Sn₂Bi₂Te₅ (space group P-3m1, no. 164); ML-DFT-r2SCAN; shear modulus of elasticity 17 GPa
FePt (100)/CaIn₂P₂ (0001) interface; ML-r²SCAN+rVV10 (remark: this method failed a lab check); ideal work of separation 2.9 J/m2
CsAl₃PAu₄Se₈N (space group P-1, no. 2); ML-r²SCAN+rVV10; effective mass of holes 1.3 m_0
AmCd7Zn8AsTe7S8 (space group R3m), (11-20) surface; ML-DFT-r2SCAN; specific surface energy 0.4 J/m2
FeLa₇O₁₂(100) slab (space group C2/c, no. 15); ML-DFT-r2SCAN; E_vac − E_VBM 3.6 eV
copper containing dissolved barium at 450 kelvin; ML-DFT-r2SCAN; Gibbs free energy of grain boundary segregation -2.3 eV
Sn₄N₃ (space group R-3m, no. 166); ML-DFT-r2SCAN; plasma energy ħω_p (r2SCAN) 4.0 eV
In₃Sc₂KH₃F₁₃ (space group P2₁/m, no. 11); ML-r²SCAN+rVV10; predicted energy band gap 3.7 eV
SnSb₂O₇ (space group Pnma, no. 62); ML-DFT-r2SCAN; static dielectric constant 11
Au₆Bi₂Sn₇Zr₃Li₆(103) slab (space group P4/nmm, no. 129); ML-DFT-r2SCAN; E_vac − EF 4.0 eV
Al₂Cu₂Te₃S (space group C2, no. 5), copper-site vanadium, in the growth that favours it most; ML-r²SCAN+rVV10 with HSE06 band edges (remark: further charges may be stable); defect formation energy with EF halfway between the VBM and CBM 1.9 eV
Cs7O2Br3 (space group Cmmm); ML-r²SCAN+rVV10; predicted energy band gap 1.1 eV
Bi2Sn3O9 (space group P63/mmc); ML-DFT-HSE06; ΔHf -1.4 eV/atom
thiospinel Sc₂FeS₄; ML-r²SCAN+U and PBEsol+U; static dielectric constant 18
CrCoY₂O₆ (space group P2₁/c, no. 14); ML-r²SCAN+U; ΔHf -2.9 eV/atom
RbTmO2 (space group R-3m), Pb on Tm's site, in the growth that favours it most; ML-r²SCAN with HSE06 band edges (remark: further charges may be stable); defect formation energy with EF halfway between the VBM and CBM 0.6 eV
amorphous SiO2/HfO2 with an oxide layer of 50% Lu and 50% Nb; ML-DFT-r2SCAN (remark: a learned potential made the glass; this method failed a lab check; the HfO2 is largely crystalline); ΔVth -0.07 V
Ag (111) coating on ScN (001); ML-r²SCAN+rVV10 with HSE06 band edges; n-type Schottky barrier height -0.1 eV
Ti₃Ba₄O₁₀ (space group C2/c, no. 15); ML-DFT-r2SCAN; static dielectric constant 42
Sn₂V₄Ba₃O₁₄ (space group P2₁/m, no. 11); ML-r²SCAN+U (remark: without LO-TO splitting); ω_max(Γ) 889 cm^-1
TaAcRa₂O₆ (space group I4/m, no. 87); ML-DFT-r2SCAN; ΔHf -3.3 eV/atom
In₀.₈₇₅Al₀.₁₂₅As₀.₄₃₇₅Sb₀.₅₆₂₅/InSb₀.₂₅As₀.₇₅ heterostructure, (001) orientation, at the in-plane lattice constant of GaSb; ML-HSE06 + spin-orbit coupling (remark: this method failed a lab check); Ec(InAs₀.₇₅Sb₀.₂₅) - Ec(In₀.₈₇₅Al₀.₁₂₅As₀.₄₃₇₅Sb₀.₅₆₂₅) -0.4 eV
β-Ga₂O₃/β-Ga₀.₅Al₁.₅O₃ heterostructure, (−201) orientation, at the in-plane lattice constant of β-AlIn₀.₂₅Ga₀.₇₅O₃; an ML model of a dielectric-dependent hybrid + spin-orbit coupling (remark: this method failed a lab check); Ec(β-Al₁.₅Ga₀.₅O₃) - Ec(β-Ga₂O₃) 1.2 eV
monolayer HfSe2 on Ta2Se; ML-r²SCAN+rVV10 with HSE06 band edges (remark: this method failed a lab check); n-type Schottky barrier height 0.2 eV
43.9La₂O₃-56.1BaO glass (mol%); ML-DFT-r2SCAN (remark: a learned potential made the glass); total dielectric constant (electronic + ionic) 21
Rb2ZrAs2S6 (space group P-3); ML-r²SCAN+rVV10; bulk elastic modulus 25 GPa
Mg3Al2Ge6O18 (space group Cccm); ML-DFT-r2SCAN; static dielectric constant 7
Ni₁₆Fe₄Ga₃Zr₇ (space group F-43m, no. 216); ML-DFT-r2SCAN; ΔHf -0.4 eV/atom
Co3Sn7 (space group Im-3m), (211) surface; ML-DFT-r2SCAN; specific surface energy 0.6 J/m2
double perovskite CaBa₂TeO₆, K_Ba defect; ML-r²SCAN with HSE06 band edges (remark: further charges may be stable); (0/-) CTL above the VBM 0.8 eV
NbGe₂ (space group I4/mmm, no. 139), Ge–Nb antisite pair, charge: 0; ML-DFT-r2SCAN; formation energy of a close antisite pair 3.9 eV
Sc₄GeC₂Au (space group Fmmm, no. 69); ML-DFT-r2SCAN; shear modulus of elasticity 65 GPa